Surrogate-model predictions

sinoite (Si2N2O), Ga substituting for Si next to a vacant N site
functional: ML-estimated HSE06
binding energy (positive if they attract) (between neutral defects): 4.28 eV

zinc-blende BAs, B on As's site next to S on As's site
functional: ML-estimated HSE06
binding energy (positive if they attract) (B_As(-1) + S_As(+1) → B_As–S_As(0)): 0.67 eV